Approximate values from a learned model for known or invented materials (not simulated directly)

ML-r2SCAN+rVV10 run on Zn2Ge2SbAs3 (space group C2), temperature: 300 K finished: κ_lat without phonon-isotope scattering = 15.3 W/(m·K)
ML-r2SCAN with HSE06 band edges run on NbBaF7 (space group Pa-3), missing fluorine atom (remark: further charges may be stable) finished: (-/0) thermodynamic transition level above the valence band edge = 7.00 eV
ML-DFT (r2SCAN) run on Mg2Ta12Mo9W2 (space group I4/mmm) finished: ΔEf = -0.09 eV/atom
ML-hybrid DFT (HSE06) run on PrBi2O4I (space group Pm) finished: ε_inf = 5.58